Values estimated by a neural network for materials that may not exist (not calculations).

Cs4OAt2 in Pbam, (110) surface, from the bulk band edges; ML-r2SCAN; ionization energy 2.83 eV
BiLuO3 in Pnma, (100) surface, from the bulk band edges; ML-HSE06; ionization energy 6.08 eV
CrPSe3 in Pnma, (100) face, from the bulk band edges; ML-HSE06; ionization energy 5.40 eV
Ca4NiO6 in R-3c, (10-11) face, from the bulk band edges; ML-HSE06; ionization energy 6.12 eV
Ca3PSb in Pnma, (013) face, from the bulk band edges; ML-r2SCAN; ionization energy 3.21 eV
FeSbO4 in I4_1md, (100) face, from the bulk band edges; ML-r²SCAN+U; ionization energy 7.95 eV
Mg2Al2Se5 in C2, (20-1) surface, from the bulk band edges; ML-HSE06; ionization energy 6.50 eV
PbSb2Te4 in R-3m, (21-34) face, from the bulk band edges; ML-r²SCAN+rVV10; ionization energy 4.58 eV
YRhW3O12 in P1, (-111) surface, from the bulk band edges; ML-r2SCAN; ionization energy 7.03 eV
La5Si3N9 in Cmce, (011) face, from the bulk band edges; ML-r2SCAN; ionization energy 3.59 eV
LuMnBO5 in P2_1/c, (010) face, from the bulk band edges; ML-r2SCAN; ionization energy 7.53 eV
LaRhSbO6 in P312, (2-1-12) surface, from the bulk band edges; ML-r2SCAN; ionization energy 5.59 eV